Surrogate-model predictions

BaAgSb (112̄0) [P6₃/mmc]/RbLaS₂ (101̄4) [R3̄m] stack | ML-predicted r²SCAN+rVV10 | work of separation: 0.57 J/m²
Fm-3m K2SnCl6(111) on F-43m BeS(111)A | ML-predicted r²SCAN+rVV10 | work of separation: 0.53 J/m²
In (101) [I4/mmm]/Pd₃P₂S₈ (0001) [P3̄m1] stack | ML-predicted r²SCAN+rVV10 (remark: this method failed a lab check: work of separation) | work of separation: 0.26 J/m²
ZrB₂ (101̄1) [P6/mmm]/Zn (0001) [P6₃/mmc] stack | ML-predicted r²SCAN+rVV10 | work of separation: 2.36 J/m²
Ca (001) deposited on Re-terminated rhenium diboride-type ReB₂ (0001) | ML-predicted r²SCAN+rVV10 (remark: this method has passed no lab check, and failed one on pairs that react) | work of separation: 2.31 J/m²
Cu (100) [Fm3̄m]/Hf₃Ge₂ (110) [P4/mbm] stack | ML-predicted r²SCAN+rVV10 | work of separation: 3.59 J/m²
Ba₂NF (0001) [R3̄m]/Ca₂AsI (0001) [R3̄m] stack | ML-predicted r²SCAN+rVV10 | work of separation: 0.26 J/m²
Pm-3m TbZn(111) on F-43m CdS(111)B | ML-predicted r²SCAN+rVV10 (remark: this method failed a lab check: work of separation) | work of separation: 2.89 J/m²
Ag(111) on V-ended SrVO3(001) (cubic perovskite structure) | ML-predicted r²SCAN+rVV10 (remark: this method has passed no lab check, and failed one on pairs that react) | work of separation: 0.95 J/m²
YZn (111) [Pm3̄m]/BaMg₂P₂ (0001) [P3̄m1] stack | ML-predicted r²SCAN+rVV10 (remark: this method failed a lab check: work of separation) | work of separation: 1.59 J/m²
Ta₂AlC (0001) [P6₃/mmc]/La₂BiO₂ (101) [I4/mmm] stack | ML-predicted r²SCAN+rVV10 | work of separation: 2.31 J/m²
Sn (110) [I4₁/amd]/SiC (110) [F4̄3m] stack | ML-predicted r²SCAN+rVV10 (remark: this method failed a lab check: work of separation) | work of separation: 2.14 J/m²
BaMgF₄ (010) [Cmc2₁]/Cu₃TaTe₄ (100) [P4̄3m] stack | ML-predicted r²SCAN+rVV10 | work of separation: 0.41 J/m²
Mo (110) [Im3̄m]/TiRu (110) [Pm3̄m] stack | ML-predicted r²SCAN+rVV10 | work of separation: 6.05 J/m²
ZnS (111)A [F4̄3m]/Bi₂Te₂Se (0001) [R3̄m] stack | ML-predicted r²SCAN+rVV10 | work of separation: 0.24 J/m²
TiSi₂ (001) [Fddd]/Ba₃V₂O₈ (0001) [R3̄m] stack | ML-predicted r²SCAN+rVV10 (remark: this method failed a lab check: work of separation) | work of separation: 0.67 J/m²
Zr₉S₂ (101) [I4₁/amd]/TiAl₃ (112) [I4/mmm] stack | ML-predicted r²SCAN+rVV10 | work of separation: 2.9 J/m²
Ag (001) deposited on rock salt-type KBr (001) | ML-predicted r²SCAN+rVV10 (remark: this method failed a lab check: a work of adhesion's change between two substrates) | work of separation: 0.38 J/m²
Re (0001) [P6₃/mmc]/InP (111)A [F4̄3m] stack | ML-predicted r²SCAN+rVV10 (remark: this method failed a lab check: work of separation) | work of separation: 3.26 J/m²
CuMnAs (001) [P4/nmm]/ZrPtGe (001) [Pnma] stack | ML-predicted r²SCAN+rVV10 | work of separation: 3.25 J/m²
Fm-3m VH2(111) on C2/m Ga4GeO8(20-1) | ML-predicted r²SCAN+rVV10 (remark: this method failed a lab check: work of separation) | work of separation: 1.03 J/m²
Y₂BiO₂ (101) [I4/mmm]/Sc₅Ge₃ (0001) [P6₃/mcm] stack | ML-predicted r²SCAN+rVV10 | work of separation: 2.16 J/m²
Tc (101̄1) [P6₃/mmc]/ZrO₂ (110) [Fm3̄m] stack | ML-predicted r²SCAN+rVV10 (remark: this method failed a lab check: work of separation) | work of separation: 1.87 J/m²
PrCd (100) [Pm3̄m]/CoAl₂O₄ (100) [Fd3̄m] stack | ML-predicted r²SCAN+rVV10 (remark: this method failed a lab check: work of separation) | work of separation: 3.36 J/m²